Values estimated by a neural network for real and hypothetical materials

When P63/m LaBr3(10-10) on Pnma Sr2Si(100) is calculated with ML-r2SCAN+rVV10 with HSE06 band edges, the valence band offset of the film with respect to the substrate is -3.69 eV.

When F on O's site in Ca2SiO4 [Pnma] is calculated with ML-HSE06 (remark: further charges may be stable), the E(0/+) - E_VBM is 5.13 eV.

When a (103) slab of monoclinic TeSe2O6 [#14] is calculated with ML-r2SCAN, the valence band maximum below the vacuum level is 6.40 eV.

We ran ML-r2SCAN+rVV10 on a (110) slab of cubic magnesium monoxide (MgO) [#216] (from the bulk band edges) and found that its valence band maximum below the vacuum level is 6.15 eV.

When Si(001) covered by ZrVSi, with Sn segregation is calculated with ML-r2SCAN with HSE06 band edges (remark: this method failed a lab check), the Schottky barrier height for electrons is 0.32 eV.

We ran ML-r2SCAN+rVV10 with HSE06 band edges on a MgCl2(0001) [P-3m1]/Ag2ZnSnS4(001) [I-42m] junction and found that its valence band offset of the film with respect to the substrate is -3.87 eV.

We ran ML-r2SCAN on a learned potential's paths on migration of the Ru interstitial in tetragonal Y2Ru5Ga9 [#139] (path: the easiest) and found that its activation barrier for hopping is 1.14 eV.

We ran ML-HSE06 on amorphous Si61Sr30Sc9 oxide (remark: a learned potential made the glass) and found that its estimated band gap Eg including band-tail states is 5.56 eV.